Machine-learning estimates for materials that may not exist.

At the ML-r²SCAN+rVV10 with HSE06 band edges level, Ti2O3(0001) [R-3c]/ZnTiO3(0001) [R-3] (remark: this method failed a lab check) shows an n-type Schottky barrier height of 0.5 eV.
At the ML-r²SCAN+rVV10 with HSE06 band edges level, Au(100) [Fm-3m]/GdTaO4(001) [P2/c], lattice match 3 (remark: this method failed a lab check; 4f levels left out) shows an n-type Schottky barrier height of 1.7 eV.
According to ML-r²SCAN+rVV10 with HSE06 band edges, P-3m1 TiSe2(0001) on Pm-3m CsBr(110) (remark: this method failed a lab check) has an n-type Schottky barrier height of 4.5 eV.
At the ML-r²SCAN+rVV10 with HSE06 band edges level, TiSi(001) [Pnma]/RuS2(0001) [P6_3/mmc] (remark: this method failed a lab check) shows an n-type Schottky barrier height of 0.4 eV.
According to ML-r²SCAN+rVV10 with HSE06 band edges, Ag2F(10-10) [P-3m1]/AlN(10-10) [P6_3mc], lattice match 2 (remark: this method failed a lab check) has an n-type Schottky barrier height of 3.9 eV.
According to ML-r²SCAN+rVV10 with HSE06 band edges, CoGa(110) [Pm-3m]/Ga3Ge(110) [P-4m2] [diamond structure (100)] (remark: this method failed a lab check) has an n-type Schottky barrier height of 0.4 eV.
At the ML-r²SCAN+rVV10 with HSE06 band edges level, BaPd(010) [Cmcm]/BaWO4(001) [I4_1/a] (remark: this method failed a lab check) shows an n-type Schottky barrier height of 0.7 eV.
At the ML-r²SCAN+rVV10 with HSE06 band edges level, ThN(110) [Fm-3m]/Sr3Ti2O7(001) [I4/mmm] (remark: this method failed a lab check) shows an n-type Schottky barrier height of 0.0 eV.
According to ML-r²SCAN+rVV10 with HSE06 band edges, TaO2(100) [P4_2/mnm]/TeO2(100) [P4_12_12] (remark: this method failed a lab check) has an n-type Schottky barrier height of 1.3 eV.
According to ML-r²SCAN+rVV10 with HSE06 band edges, Bi4Se3(0001) [R-3m]/InSe(0001) [P6_3/mmc] (remark: this method failed a lab check) has an n-type Schottky barrier height of -0.1 eV.
According to ML-r²SCAN+rVV10 with HSE06 band edges, Y2C(0001) [R-3m]/SiO2(001) [I-42d] (remark: this method failed a lab check) has an n-type Schottky barrier height of 2.0 eV.
At the ML-r²SCAN+rVV10 with HSE06 band edges level, Ag(111) [Fm-3m]/Ca4Sb2O(001) [I4/mmm] (remark: this method failed a lab check) shows an n-type Schottky barrier height of 0.4 eV.
At the ML-r²SCAN+rVV10 with HSE06 band edges level, I4/mmm MoSi2(101) on I-42d MgSiAs2(001) (remark: this method failed a lab check) shows an n-type Schottky barrier height of 0.9 eV.
At the ML-r²SCAN+rVV10 with HSE06 band edges level, P63/mmc Hf(10-11) on P-6m2 GaSe(0001) (remark: this method failed a lab check) shows an n-type Schottky barrier height of 1.3 eV.
According to ML-r²SCAN+rVV10 with HSE06 band edges, Hf(10-11) [P6_3/mmc]/CdS(110) [F-43m] (remark: this method failed a lab check) has an n-type Schottky barrier height of -0.1 eV.
At the ML-r²SCAN+rVV10 with HSE06 band edges level, Hf(10-10) [P6_3/mmc]/CdS(110) [F-43m] (remark: this method failed a lab check) shows an n-type Schottky barrier height of -0.1 eV.